Approximate values from a learned model

We ran ML-r²SCAN with HSE06's shift on Zr$_{0.35}$Zn$_{0.31}$Ba$_{0.21}$Al$_{0.13}$O$_{1.415}$ glass (remark: a learned potential made the glass; this method failed a lab check) and found that its estimated E$_{Tauc}$ is 4.71 eV.
When a TaN(10-10) (P-6m2)/Ge(111) junction is calculated with ML-r²SCAN+rVV10 (remark: this method failed a lab check), the ideal work of separation (W$_{sep}$) is 1.31 J/m².
We ran ML-r2SCAN on S$_{21}$Sb$_{58}$Se$_{21}$ glass (remark: a learned potential made the glass) and found that its dielectric constant κ (static) is 32.9.
When PbPt$_{3}$PdIr$_{9}$ (space group Cmmm) is calculated with ML-r2SCAN (remark: without LO-TO splitting), the top zone-centre optical mode is 230 1/cm.
When BiInCs$_{3}$S$_{8}$ (space group Pmc2$_{1}$) is calculated with ML-r²SCAN+rVV10, the formation energy from the elements is -0.87 eV per atom.
We ran ML-HSE06 on the (11-20) surface of CaAl2O(BO3)2 (space group R-3c) (from the bulk band edges) and found that its ionization energy is 8.68 eV.
When a-Bi2O3-Ta2O5-HfO2-ZrO2 (molar ratio 24.1:17.7:34:24.1) is calculated with ML-r²SCAN+rVV10 (remark: a learned potential made the glass), the mass per unit volume is 8.16 g/cc.
When Ca$_{2}$SrBa$_{3}$S$_{6}$ (space group C2/m) is calculated with ML-r²SCAN and r²SCAN+rVV10, the static k value is 12.1.
We ran ML-r²SCAN and r²SCAN+rVV10 on LaAsS$_{3}$ (space group P2$_{1}$/m) and found that its static k value is 24.1.
We ran ML-rev-vdW-DF2 on the ordered Dy$_{5}$Se$_{5.5}$S$_{1.5}$(11-1) surface (space group P2/m) and found that its surface energy γ is 0.59 J/m².
When GeVO$_{4}$ (space group P-1) is calculated with ML-r²SCAN+U, the hole effective mass m$_{h}$* is 7.1 mₑ.
When La$_{6}$Er$_{12}$BSb$_{3}$Pd$_{6}$C$_{2}$ (space group R-3m) is calculated with ML-PBEsol, the intrinsic resistivity at 300 K is 145 uOhm cm.